Estimates, from a fitted model

For each compound: ML-estimated formation enthalpy [eV/atom]; ML-estimated elastic modulus [GPa]; ML-estimated melting temperature T_m [kelvin]; ML-estimated average volume per atom [Å³ per atom]; ML-estimated Debye temperature [kelvins]
SmSc3S6: -2.2, 100, 1800, 21, 359
La2SnS5: -1.8, 88, 1700, 22, 298
KHCl2: -1.5, 20.2, 490, 24, 229
YCa4B3S10: -1.6, 61, 1300, 21, 340
CaNb2S6: -1.3, 58, 1400, 22, 275
AlFO: -3.7, 265, 1800, 9.6, 828
Pr2SO6: -3.0, 114, 1800, 13.3, 390
DyH3 (P6322): -0.62, 133, 1400, 9.7, 429
EuRu2: -0.13, 109, 1600, 18.4, 216
PrTa3InClO10: -3.0, 169, 1800, 14.0, 372
Ge3(GdO3)4: -3.0, 131, 2000, 13.4, 377
CdSi2: 0.10, 86, 920, 20, 344
PtPd3 (R-3m): -0.03, 157, 1800, 14.8, 268
Er2Mg2O5: -3.5, 215, 2300, 11.8, 485
NaGa3Pb2O9: -1.7, 137, 1400, 12.4, 375
Pt0.782Sn0.0412Pb0.6448Au0.532: -0.18, 85, 1100, 19.5, 159
LaPr2: -0.06, 37.9, 1200, 35, 147
BaMgZn3F10: -3.2, 83, 1200, 12.7, 368
K4In23: -0.15, 30.1, 530, 30, 152
BOF: -2.8, 40.5, 450, 11.2, 388
Rb2ZrBr6: -1.9, 18.1, 1000, 34, 136
Ir2Tm7: -0.61, 71, 1600, 26, 172
Be13Nd: -0.15, 263, 2000, 9.9, 902
La0.99Nd0.01CoO2.992: -2.6, 183, 2000, 11.2, 416